Rough figures, taken from calculations and perturbed at random

Compound, Space group, Case, Method, Remark, Result
rutile SnO2, P4_2/mnm, "migration of the W_Sn–v_Sn pair, q=-2", approximate HSE06 hybrid DFT, -, migration barrier (along [0 0 1]) 3.41 eV
TiN, -, migration of the Mn_Ti–v_Ti pair, approximate r2SCAN meta-GGA, -, migration barrier (in all three dimensions) 3.39 eV
α-quartz GeO2, P3_121, "migration of the Cl_O–v_O pair, q=+1", approximate r2SCAN meta-GGA, -, migration barrier (along [0 0 1]) 3.56 eV
orthorhombic NiSi, Pnma, interstitial F (F_i) diffusion, approximate r2SCAN meta-GGA, -, migration barrier (along [0 1 0]) 0.65 eV
bixbyite Y2O3, Ia-3, "migration of the Ge_Y–v_Y pair, q=-2", approximate r2SCAN meta-GGA, -, migration barrier (in all three dimensions) 2.6 eV
monoclinic HfO2, P2_1/c, "interstitial In (In_i) diffusion, q=+1", approximate HSE06 hybrid DFT, -, migration barrier (within the (1 0 0) plane) 2.11 eV
Ge, -, "interstitial C (C_i) diffusion, q=0, unpaired electrons: 2", approximate r2SCAN meta-GGA, -, migration barrier (in all three dimensions) 0.53 eV
4H-SiC, P6_3mc, "interstitial Cu (Cu_i) diffusion, q=+1", approximate r2SCAN meta-GGA, -, migration barrier (in all three dimensions) 1.79 eV
Ni, -, migration of the Ge_Ni–v_Ni pair, approximate r2SCAN meta-GGA, -, migration barrier (in all three dimensions) 1.06 eV
AlN, P63mc, "Pt migration by the interstitial mechanism, wurtzite, charge 0", approximate r2SCAN meta-GGA, -, migration barrier (within the (0 0 1) plane) 1.53 eV
MgO, Fm-3m, "Sn migration by the interstitial mechanism, rock-salt, charge +2", approximate HSE06 hybrid DFT, -, migration barrier (in all three dimensions) 2.1 eV
BAs, F-43m, "Ca migration by the vacancy mechanism, zinc-blende, on B's site, paired with a vacancy of B, charge -4", approximate r2SCAN meta-GGA, "The guest and the vacancy have formal charges of one sign, so they may repel, and be kept together only by the definition; The r2SCAN search in 216 sites also met a path whose top is at only about 3.2 eV", migration barrier (in all three dimensions) 3.15 eV
ZnO, -, "interstitial In (In_i) diffusion, q=+3", approximate r2SCAN meta-GGA, "r2SCAN's barrier changed by +0.34 eV from the smaller supercell to the larger, so it may not be converged in the cell's size", migration barrier (within the (0 0 1) plane) 1.8 eV
Si, Fd-3m, "Ti migration by the interstitial mechanism, diamond-cubic, charge +1, unpaired electrons: 3", approximate r2SCAN meta-GGA, -, migration barrier (in all three dimensions) 1.74 eV
GaAs, -, "interstitial N (N_i) diffusion, q=0, unpaired electrons: 1", approximate r2SCAN meta-GGA, -, migration barrier (in all three dimensions) 0.89 eV
hexagonal BN, P6_3/mmc, "migration of the P_N–v_N pair, q=+1", approximate HSE06 hybrid DFT, -, migration barrier (within the (0 0 1) plane) 5.76 eV
ZrO2, P21/c, "Mn migration by the interstitial mechanism, monoclinic, charge +2, unpaired electrons: 3", approximate r2SCAN meta-GGA, "If the spin changes on the way, to 5 unpaired electrons, the barrier in r2SCAN could be as low as 2.84 eV; If the spin changes on the way, to 5 unpaired electrons, the barrier in HSE06 could be as low as 2.46 eV", migration barrier (along [1 0 1]) 3.4 eV
ZnTe, -, "interstitial Sn (Sn_i) diffusion, q=0", approximate r2SCAN meta-GGA, -, migration barrier (in all three dimensions) 1.08 eV
fluorite-type CoSi2, Fm-3m, migration of the Ti_Co–v_Co pair, approximate r2SCAN meta-GGA, -, migration barrier (in all three dimensions) 3.05 eV
Y3Al5O12, Ia-3d, "vanadium migration by the interstitial mechanism, garnet, charge +2, unpaired electrons: 3", approximate HSE06 hybrid DFT, -, migration barrier (in all three dimensions) 0.79 eV
ordered crystalline InGaZnO4, P2/m, "interstitial Ge (Ge_i) diffusion, q=+2", approximate HSE06 hybrid DFT, -, migration barrier (along [0 1 0]) 1.53 eV
bulk 2H-WSe2, P6_3/mmc, "interstitial Fe (Fe_i) diffusion, q=0, unpaired electrons: 2", approximate HSE06 hybrid DFT, -, migration barrier (within the (0 0 1) plane) 0.75 eV
ZnSe, -, "interstitial H (H_i) diffusion, q=-1", approximate r2SCAN meta-GGA, -, migration barrier (in all three dimensions) 1.01 eV
hexagonal La2O3, P-3m1, "interstitial Si (Si_i) diffusion, q=0", approximate r2SCAN meta-GGA, -, migration barrier (within the (0 0 1) plane) 1.01 eV